Surrogate-model predictions

| Compound | Method | Remark | Result |
|---|---|---|---|
| AlB2(0001) on NiSi3P4(102) | ML-estimated r2SCAN+rVV10 | this method failed a lab check: work of separation | ideal work of separation (W_sep) 1.45 J m⁻² |
| CoAl(110)–anatase-type TiO2(101) interface | ML-estimated r2SCAN+rVV10 | this method failed a lab check: a work of adhesion's change between two substrates | separation work 1.11 J m⁻² |
| Bi(0001) on HfB2(0001) | ML-estimated r2SCAN+rVV10 | - | ideal work of separation (W_sep) 2.09 J m⁻² |
| Ti3AlC2(0001) on Cu(110) | ML-estimated r2SCAN+rVV10 | - | ideal work of separation (W_sep) 4.03 J m⁻² |
| ZnSnO3(11-20) on Cu3NbS4(110) | ML-estimated r2SCAN+rVV10 | - | ideal work of separation (W_sep) 1.01 J m⁻² |
| Zr(10-10) on AuSn(10-11) | ML-estimated r2SCAN+rVV10 | - | ideal work of separation (W_sep) 3.05 J m⁻² |
| Cu(100) on LaOS(110) | ML-estimated r2SCAN+rVV10 | this method failed a lab check: work of separation | ideal work of separation (W_sep) 1.1 J m⁻² |
| AgMg(110) on Al-ended Ti2AlC(0001) (211 MAX structure) | ML-estimated r2SCAN+rVV10 | this method has passed no lab check, and failed one on pairs that react | separation work 2.15 J m⁻² |